Estimated by a model fitted to DFT

Q: What does estimated r2SCAN give for the -1 state of mobile interstitial Al in ZnSe (zinc-blende)?
A: The rate-limiting migration barrier is 1.02 eV.

Task: estimate the estimated HSE06 result for Cd on the Si site paired with a Si vacancy in charge state 0 in SiC (space group F-43m) (3C).
Answer: rate-limiting migration barrier 5.68 eV

Q: What does ML-predicted r2SCAN give for diffusing As interstitials, q = +3 in Sc2O3 (bixbyite)?
A: The long-range migration barrier is 2 eV.

Q: What does ML-predicted r2SCAN give for Na_In with a neighbouring V_In carrying total charge -5 in bixbyite In2O3?
A: The activation energy for migration is 1.91 eV.

Q: What does surrogate r2SCAN give for Cr in interstitial configuration in charge state +2 in wurtzite AlN?
A: The activation energy for migration is 2.4 eV.

Q: What does estimated HSE06 give for substitutional Hf on the Si sublattice diffusing with a Si vacancy [-1] in silicon?
A: The energy barrier for diffusion (excluding formation) is 2.34 eV.

Q: What does ML-predicted HSE06 give for Mn_int [+1] in CdTe (space group F-43m) (zinc-blende)?
A: The migration energy is 0.52 eV.

Task: estimate the surrogate r2SCAN result for interstitial Ge, q = +2 in SnO2 (space group P42/mnm) (rutile).
Answer: migration enthalpy 0.97 eV